Surrogate-model predictions for known or invented materials (not first-principles results):

Q: What does ML-r2SCAN meta-GGA give for Dy3LaO6 (R-3)?
A: The mean lattice thermal conductivity with one isotope of each element at 300 K by the Boltzmann equation in r2SCAN is 7.5 W/(m K).

Q: What does ML-r2SCAN with HSE06 band edges give for ZrRuSi on ZnO(10-10) (remark: this method failed a lab check)?
A: The electron barrier is -0.17 eV.

Task: estimate the ML-r2SCAN meta-GGA result for LiBiOS (P4/nmm).
Answer: hole mass 0.53 m_e

Task: estimate the ML-r2SCAN meta-GGA result for CsSrAsO3 (P213).
Answer: static permittivity 8.1

Q: What does ML-r2SCAN meta-GGA give for the Ga2AsSb (001)/Nb interface?
A: The interface energy is 0.20 J/m².

Task: estimate the ML-r2SCAN+rVV10 result for a film of Ag (111) on Al2SiO5 (101) (remark: this method failed a lab check).
Answer: work of separation 0.55 J/m²

Task: estimate the ML-r2SCAN+U result for CrCu3Cl2O3 (P-3m1).
Answer: energy of formation -1.11 eV/atom

Q: What does ML-r2SCAN+rVV10 give for a film of Pd (001) on C49-type TiSi2 (111) (remark: this method failed a lab check)?
A: The work of separation is 4.33 J/m².

Task: estimate the ML-r2SCAN+rVV10 with HSE06 band edges result for an orthorhombic RuAs2 (001)/cubic HfO2 (111) heterostructure.
Answer: valence offset (film less substrate) 3.05 eV

Q: What does ML-r2SCAN meta-GGA give for amorphous W87Al8Ni5 oxynitride with 10% N (remark: a learned potential made the glass)?
A: The static dielectric constant is 11.2.

Q: What does an ML model of a learned potential give for a-As18Ge3Se48Si8Te23?
A: The density is 4.32 g/cm³.

Q: What does ML-r2SCAN meta-GGA give for Sc3Si2GeIr3 (P-62m) (remark: without LO-TO splitting)?
A: The top optical phonon is 395 cm-1.

Task: estimate the ML-r2SCAN+rVV10 result for BeHgS2 (R3m).
Answer: bulk modulus 77 GPa

Task: estimate the ML-r2SCAN+rVV10 with HSE06 band edges result for a cubic Co2FeAl (110) contact on monoclinic ZnWO4 (110) (remark: this method failed a lab check).
Answer: electron barrier 0.75 eV

Task: estimate the ML-r2SCAN meta-GGA result for the c-BN (001)/Lu interface.
Answer: interface energy 0.54 J/m²

Q: What does ML-r2SCAN meta-GGA give for Fe2CoPd2 (I4/mmm)?
A: The plasma frequency is 6.30 eV.

Task: estimate the ML-r2SCAN with HSE06's shift result for a-Na0.65Si0.28Hf0.07O1.025 (remark: a learned potential made the glass; this method failed a lab check).
Answer: estimated Tauc gap 4.86 eV

Q: What does ML-r2SCAN meta-GGA give for Li4RhH4(1 2 1) surface (I4/m)?
A: The surface energy is 0.62 J/m2.

Task: estimate the ML-r2SCAN meta-GGA result for Sr4Sc4Ni4Se3S9 (I-4).
Answer: bulk modulus 63 GPa

Q: What does ML-r2SCAN+rVV10 give for Fm-3m BaS(100) on Pnma SrY2O4(100) (remark: this method failed a lab check)?
A: The work of separation is 0.69 J/m².

Q: What does ML-r2SCAN meta-GGA give for FeCoRuGe (P63mc)?
A: The plasma frequency is 4.33 eV.

Q: What does ML-r2SCAN meta-GGA give for Zr3Al deposited on amorphous HfO2 (remark: a learned potential made the glass)?
A: The unrelaxed work of separation is 3.33 J/m².

Task: estimate the ML-r2SCAN meta-GGA result for crystalline Lu3TaC4 deposited on amorphous HfO2 (remark: a learned potential made the glass; this method failed a lab check).
Answer: effective work function 3.65 eV

Q: What does ML-r2SCAN+rVV10 give for a-Ga0.95Hf0.05O1.525 (remark: a learned potential made the glass)?
A: The formation energy is -2.11 eV/atom.

Task: estimate the ML-r2SCAN+rVV10 result for the RuO2 (110)–PbI2 monolayer interface.
Answer: unrelaxed work of separation 0.29 J/m²

Task: estimate the ML-r2SCAN with HSE06 band edges result for N on O's site in ScPO4 (Cmcm) (remark: further charges may be stable).
Answer: transition level above valence band (+1/0) 1.11 eV

Task: estimate the ML-r2SCAN+rVV10 result for MnMgTe2(0 1 1) surface (Pmma).
Answer: ionization energy 5.43 eV

Task: estimate the ML-r2SCAN+rVV10 result for TiNb2C2 (I422).
Answer: shear modulus 133 GPa

Task: estimate the ML-r2SCAN meta-GGA result for Ba3GaSb3(0 0 1) surface (Cmce).
Answer: ionization energy 3.24 eV

Q: What does ML-RPBE give for Ni4InZn(1 2 0) surface (Pmn2_1)?
A: The adsorption energy of CO by RPBE is -1.75 eV.

Task: estimate the ML-r2SCAN+U result for Sr4CoTaO8 (Cmmm) (evaluated at temperature T = 300 K).
Answer: isotopically pure lattice thermal conductivity 6.7 W/(m K)

Task: estimate the ML-r2SCANh result for Y3ScSi6O18 (P3).
Answer: energy of formation -3.38 eV/atom